# Neural-network predictions for known or invented materials

* intermetallic La$_{2}$FeIn$_{8}$ in P4/mmm, no. 123, neutral lanthanum vacancy (V$_\text{La}$), μ_La at the La-rich limit: ML-r²SCAN change of net moment 0.05 μB
* LaC$_{6}$N$_{9}$ in Cmcm, no. 63, neutral carbon vacancy (V$_\text{C}$), μ_C at the C-rich limit: ML-r²SCAN change of net moment 0.03 μB
* cesium calcium cerium fluoride Cs$_{2}$CaCeF$_{8}$ in I$\bar{4}$m2, no. 119, neutral calcium vacancy (V$_\text{Ca}$), μ_Ca at the Ca-rich limit: ML-r2SCAN+U change of net moment 0.10 μB
* strontium scandium oxide SrSc$_{2}$O$_{4}$ in Pmmn, no. 59, neutral oxygen vacancy (V$_\text{O}$), μ_O at the O-rich limit: ML-r2SCAN+U change of net moment 0.00 μB
* vanadium iron carbide VFeC$_{2}$ in P4/mmm, no. 123, neutral iron vacancy (Vac$_\text{Fe}$), μ_Fe at the Fe-rich limit: ML-r²SCAN change of net moment 2.29 μB
* MnMgSi in Pnma, neutral Mg vacancy, Mg-rich: ML-r²SCAN change of net moment 0.01 μB
* lanthanum copper silicide LaCu$_{5}$Si in C2/m, no. 12, neutral silicon vacancy (V$_\text{Si}$), μ_Si at the Si-rich limit: ML-r²SCAN change of net moment 0.00 μB
* hafnium indium nitride Hf$_{2}$InN in R$\bar{3}$m, no. 166, neutral nitrogen vacancy (V$_\text{N}$), μ_N at the N-rich limit: ML-r²SCAN change of net moment 0.00 μB
* thallium gallium arsenide TlGa$_{26}$As$_{27}$ in F$\bar{4}$3m, no. 216, neutral gallium vacancy (V$_\text{Ga}$), μ_Ga at the Ga-rich limit: ML-r²SCAN change of net moment 0.02 μB
* Zr$_{4}$CAs$_{3}$ in P2/c, no. 13, neutral zirconium vacancy (V$_\text{Zr}$), μ_Zr at the Zr-rich limit: ML-r²SCAN change of net moment 0.00 μB
* titanium cobalt germanide TiCo$_{6}$Ge$_{6}$ in P6/mmm, no. 191, neutral titanium vacancy (V$_\text{Ti}$), μ_Ti at the Ti-rich limit: ML-r²SCAN change of net moment 0.00 μB
* AgCd2GaS4 in I-42m, neutral S vacancy, S-rich: ML-r2SCAN+rVV10 change of net moment 0.00 μB